{"formula": "orthorhombic InPt₂Hf₂", "sg": "Cmmm", "xc": "ML-DFT (r2SCAN)", "imaginary part of the interband dielectric function at 2 eV": 18.1}
{"formula": "tetragonal Ga₄AuAg₃Sr₂", "sg": "P4̄m2", "xc": "ML-DFT (r2SCAN)", "imaginary part of the interband dielectric function at 2 eV": 12.2}
{"formula": "cubic AlRuNiZr", "sg": "F4̄3m", "xc": "ML-DFT (r2SCAN)", "imaginary part of the interband dielectric function at 2 eV": 15.3}
{"formula": "Mg2TiIn7Co2Cu8", "sg": "P1", "xc": "ML-DFT (r2SCAN)", "imaginary part of the interband dielectric function at 2 eV": 26.3}